# Output of a DFT surrogate

cubic AgI(100) contacted by cubic Ag(111), coincidence cell 2; ML-r2SCAN+rVV10 with HSE06 band edges (remark: this method failed a lab check); n-type SBH: 1.1 eV
hexagonal CaAgP(10-10) contacted by cubic TiW(110) [bcc (110)]; ML-r2SCAN+rVV10 with HSE06 band edges (remark: this method failed a lab check); n-type SBH: -0.1 eV
hexagonal Sc2O2S(0001) contacted by cubic Fe3Al(110); ML-r2SCAN+rVV10 with HSE06 band edges (remark: this method failed a lab check); n-type SBH: 0.9 eV
orthorhombic BiGaO3(001) contacted by orthorhombic Cu3Ge(001); ML-r2SCAN+rVV10 with HSE06 band edges (remark: this method failed a lab check); n-type SBH: 0.6 eV
rhombohedral LiCoO2(0001) contacted by cubic ErSb(100), coincidence cell 2; ML-r2SCAN+rVV10 with HSE06 band edges (remark: this method failed a lab check; 4f levels left out); n-type SBH: 2.3 eV
hexagonal Sc2O2S(0001) contacted by cubic Pt(111); ML-r2SCAN+rVV10 with HSE06 band edges (remark: this method failed a lab check); n-type SBH: 1.8 eV
monoclinic Al2O3(100) contacted by cubic MgAg(110); ML-r2SCAN+rVV10 with HSE06 band edges (remark: this method failed a lab check); n-type SBH: 1.8 eV
Fm-3m Ag(110) on R-3m Sb2Te2Se(0001); ML-r2SCAN+rVV10 with HSE06 band edges (remark: this method failed a lab check); n-type SBH: -0.4 eV
monoclinic La2Si2O7(001) contacted by cubic Al(100); ML-r2SCAN+rVV10 with HSE06 band edges (remark: this method failed a lab check); n-type SBH: 2.5 eV
Fm-3m ThN(100) on I41/a NbO2(100); ML-r2SCAN+rVV10 with HSE06 band edges (remark: this method failed a lab check); n-type SBH: 0.4 eV
monoclinic GaTe(20-1) contacted by TaN(10-10) (P-6m2); ML-r2SCAN+rVV10 with HSE06 band edges (remark: this method failed a lab check); n-type SBH: 1.7 eV
monoclinic PbTi3O7(001) contacted by hexagonal Ti2AlN(10-10); ML-r2SCAN+rVV10 with HSE06 band edges (remark: this method failed a lab check); n-type SBH: 0.5 eV
P6/mmm YB2(11-20) on R3m InGaZnO4(11-20); ML-r2SCAN+rVV10 with HSE06 band edges (remark: this method failed a lab check); n-type SBH: -0.2 eV
monoclinic Pb2O3(10-2) contacted by hexagonal V2AlC(0001); ML-r2SCAN+rVV10 with HSE06 band edges (remark: this method failed a lab check); n-type SBH: 0.5 eV
tetragonal CaGeN2(110) contacted by rhombohedral PdCoO2(0001); ML-r2SCAN+rVV10 with HSE06 band edges (remark: this method failed a lab check); n-type SBH: 2.4 eV
Pmmn Ag3Sn(100) on P-31m SrSb2O6(11-20); ML-r2SCAN+rVV10 with HSE06 band edges (remark: this method failed a lab check); n-type SBH: 1.4 eV
cubic RuSi(110) contacted by cubic Cs(100); ML-r2SCAN+rVV10 with HSE06 band edges (remark: this method failed a lab check); n-type SBH: 0.4 eV
rhombohedral Zn2SiO4(21-31) contacted by hexagonal V2AlC(0001); ML-r2SCAN+rVV10 with HSE06 band edges (remark: this method failed a lab check); n-type SBH: 0.8 eV
monoclinic Ga2S3(010) contacted by cubic CuS2(100); ML-r2SCAN+rVV10 with HSE06 band edges (remark: this method failed a lab check); n-type SBH: 2.0 eV
R-3m Bi(01-12) on Fm-3m Rb2O(111), fit 3; ML-r2SCAN+rVV10 with HSE06 band edges (remark: this method failed a lab check); n-type SBH: 2.1 eV
Fd-3m LuIr2(110) on P-3m1 MgBr2(0001); ML-r2SCAN+rVV10 with HSE06 band edges (remark: this method failed a lab check); n-type SBH: 1.0 eV
rhombohedral Sr3P2O8(0001) contacted by trigonal PtSe2(0001); ML-r2SCAN+rVV10 with HSE06 band edges (remark: this method failed a lab check); n-type SBH: 5.6 eV
orthorhombic AlO2H(100) contacted by cubic TiC(100); ML-r2SCAN+rVV10 with HSE06 band edges (remark: this method failed a lab check); n-type SBH: 3.9 eV
rhombohedral BaSnF6(11-20) contacted by hexagonal Ti2GaN(0001); ML-r2SCAN+rVV10 with HSE06 band edges (remark: this method failed a lab check); n-type SBH: 0.6 eV
trigonal HfS2(0001) contacted by orthorhombic Pt3Ge2(001); ML-r2SCAN+rVV10 with HSE06 band edges (remark: this method failed a lab check); n-type SBH: 0.3 eV
tetragonal Cu2CdSnTe4(001) contacted by orthorhombic TiSi(001); ML-r2SCAN+rVV10 with HSE06 band edges (remark: this method failed a lab check); n-type SBH: 0.2 eV
hexagonal GaN(11-20) contacted by hexagonal TiB2(0001), coincidence cell 2; ML-r2SCAN+rVV10 with HSE06 band edges (remark: this method failed a lab check); n-type SBH: 0.6 eV
cubic NaCl(100) contacted by cubic YB12(111); ML-r2SCAN+rVV10 with HSE06 band edges (remark: this method failed a lab check); n-type SBH: 3.6 eV
trigonal La2O2Se(01-11) contacted by tetragonal Ti5Si4(001); ML-r2SCAN+rVV10 with HSE06 band edges (remark: this method failed a lab check); n-type SBH: 0.9 eV
MnSi(110) (P213) contacted by orthorhombic Ni2Ge(001), coincidence cell 3; ML-r2SCAN+rVV10 with HSE06 band edges (remark: this method failed a lab check); n-type SBH: 0.9 eV
Pnma SrNbO3(100) on Cmcm BaPdS2(010); ML-r2SCAN+rVV10 with HSE06 band edges (remark: this method failed a lab check); n-type SBH: 0.0 eV
Cmcm ZrGe2(021) on R-3c LaAlO3(0001), fit 3; ML-r2SCAN+rVV10 with HSE06 band edges (remark: this method failed a lab check); n-type SBH: 1.3 eV